Machine-learning estimates, not calculations

Formula  Symmetry  Case  Theory  Result
diamond-cubic germanium  #227  beryllium–tin complex (BeGe–SnGe)  ML-estimated HSE06 hybrid DFT  binding energy (positive if they attract) (between neutral defects) 0.01 eV
wurtzite GaN  P63mc  Zn on Ga's site next to interstitial Co  estimated HSE06 hybrid DFT  binding energy (positive if they attract) (Zn_Ga(-1) + Co_i(+2) → Zn_Ga–Co_i(+1)) 1.41 eV
diamond cubic Si  Fd-3m  P on Si's site next to interstitial Li  ML-HSE06 hybrid DFT  binding energy (positive if they attract) (P_Si(+1) + Li_i(+1) + 2 e⁻ → P_Si–Li_i(0)) -0.01 eV
C (carbon)  #227  tin–lithium complex (Sn_C–Li_i)  ML-estimated HSE06 hybrid DFT  binding energy (positive if they attract) (between neutral defects) 1.37 eV